{"compound": "CuScS2", "space_group": "I-42d", "method": "ML-r²SCAN", "mean linear thermal expansion at 300 K [ppm/K]": 6.0}
{"compound": "amorphous Zn48Si28Al19Sn5 oxide", "method": "ML-r²SCAN", "remark": "a learned potential made the glass", "static dielectric constant": 9.0}
{"compound": "ZnMgIn", "space_group": "I4/mmm", "method": "ML-r²SCAN", "bulk modulus [GPa]": 53}
{"compound": "glassy SbSeS (atomic ratio Sb:Se:S = 18:36:46)", "method": "ML-r²SCAN+D3", "remark": "a learned potential made the glass", "formation energy [eV/atom]": 0.01}
{"compound": "glassy AsTeSe (atomic ratio As:Te:Se = 36:42:22)", "method": "ML-r²SCAN+rVV10", "remark": "a learned potential made the glass", "Young's modulus [GPa]": 17.7}
{"compound": "Ni(111)/1L-GaSe", "method": "ML-r²SCAN+rVV10 with HSE06 band edges", "remark": "this method failed a lab check", "electron barrier [eV]": 0.86}
{"compound": "LaC₂ in contact with diamond(111)", "method": "ML-r²SCAN with HSE06 band edges", "remark": "this method failed a lab check", "electron barrier [eV]": 4.08}
{"compound": "CaPt2Si", "space_group": "Pmmn", "method": "ML-r²SCAN, quasi-harmonic to first order", "mean linear thermal expansion at 300 K by r2SCAN [10⁻⁶/K]": 10.8}
{"compound": "BaWP", "space_group": "P4/nmm", "method": "ML-r²SCAN", "phonon-limited resistivity at 300 K [μΩ cm]": 47}
{"compound": "Th₂ZrFeP₂", "space_group": "No. 164", "method": "ML-r²SCAN, quasi-harmonic to first order", "mean linear thermal expansion at 300 K by r2SCAN [10⁻⁶/K]": 8.2}
{"compound": "β-Al₁.₂₅In₀.₅Ga₀.₂₅O₃/β-Ga₂O₃ heterojunction, strained to β-Al₀.₅Ga₁.₅O₃ (010)", "method": "an ML model of a dielectric-dependent hybrid+SOC", "remark": "this method failed a lab check", "hole barrier from the first layer into the second [eV]": -0.10}
{"compound": "glassy Si–Ta–O (26.5 at.% Si, 5.8 at.% Ta and 67.6 at.% O)", "method": "ML-r²SCAN", "remark": "a learned potential made the glass", "formation energy [eV/atom]": -2.92}